Output of a DFT surrogate (not simulated directly)

We ran ML-r2SCAN on orthorhombic Mg5Ga6Ti (No. 71) and found that its plasma frequency is 5.18 eV.
When orthorhombic IrRh5Ga6 (No. 71) is calculated with ML-r2SCAN, the plasma frequency is 4.57 eV.
When Zr3Ni8Mo2Ru2Pt9 (R-3m) is calculated with ML-r2SCAN, the plasma frequency is 2.75 eV.
We ran ML-r2SCAN on tetragonal Ba4CoFeN4 (No. 123) and found that its plasma frequency is 1.02 eV.